Estimates, from a fitted model

ML-estimated fundamental band gap [La2Sn2S7] = 1.4 electronvolts
Li0.1Ni0.9O features an ML-estimated static relative permittivity of 14.
Table 1. Selected properties of Ba3Sc2Zn2S2O5. ML-estimated energy gap: 3.9 eV
AgRh2Se3I: ML-estimated band gap energy = 1.07 electronvolts
Per our discussion, ScHSe2 has an ML-estimated bandgap of 1.6 eV.
The ML-estimated thermal conductivity of CsBiTe2, for what it's worth, is 0.00375 W/(cm K).
The room-temperature ML-estimated fundamental band gap of NiSO3 is 4.0 electron volts.
The ML-estimated band-gap energy of ZrS0.67Se1.33 is of order 1.24 eV.
Lab notebook, p. 12: Li2Co(MoO4)2 [P-1], ML-estimated highest phonon frequency = 910 cm⁻¹
CaCF3 -> ML-estimated enthalpy of formation from the elements: -2.95 eV/at.
SnC / ML-estimated thermal conductivity / 114 W/(m K)
Panel (b): Y10S19, room-temperature ML-estimated elastic constant C11 150 gigapascals.